Machine-learning estimates, not calculations

film of ZrRu(100) [Pm-3m] on ThN(100) [Fm-3m]
functional: ML-predicted r2SCAN+rVV10
separation work: 3.4 J/m2

film of BaSiO3(001) [P2_12_12_1] on NaRhO2(10-14) [R-3m]
functional: ML-predicted r2SCAN+rVV10
separation work: 0.7 J/m2

Rh(111) on NiSi(011) (MnP structure)
functional: ML-predicted r2SCAN+rVV10
remark: this method has passed no lab check, and failed one on pairs that react
ideal work of separation (W_sep): 4.4 J/m2

film of PdTe(10-10) [P6_3/mmc] on InF3(01-12) [R-3c]
functional: ML-predicted r2SCAN+rVV10
remark: this method failed a lab check: work of separation
separation work: 0.4 J/m2

film of NiB(010) [Cmcm] on SrMg2As2(0001) [P-3m1]
functional: ML-predicted r2SCAN+rVV10
remark: this method failed a lab check: work of separation
separation work: 1.2 J/m2

film of AlP(110) [F-43m] on Ge2ON2(110) [Cmc2_1]
functional: ML-predicted r2SCAN+rVV10
separation work: 1.7 J/m2

film of Ir3Ge7(110) [Im-3m] on W(110) [Im-3m]
functional: ML-predicted r2SCAN+rVV10
separation work: 3.9 J/m2

Zn(0001) on RuB2(210) (ruthenium diboride structure)
functional: ML-predicted r2SCAN+rVV10
remark: this method has passed no lab check, and failed one on pairs that react
ideal work of separation (W_sep): 2.3 J/m2

film of Mo2N(100) [I4_1/amd] on Sn(110) [I4_1/amd]
functional: ML-predicted r2SCAN+rVV10
separation work: 2.1 J/m2

film of Bi(01-12) [R-3m] on MgV2O6(001) [C2/m]
functional: ML-predicted r2SCAN+rVV10
remark: this method failed a lab check: work of separation
separation work: 0.3 J/m2

film of Ag2SO4(001) [Fddd] on SnWO4(010) [Pnna]
functional: ML-predicted r2SCAN+rVV10
separation work: 0.6 J/m2

film of HgF2(100) [Fm-3m] on K2MgH4(001) [I4/mmm]
functional: ML-predicted r2SCAN+rVV10
separation work: 0.9 J/m2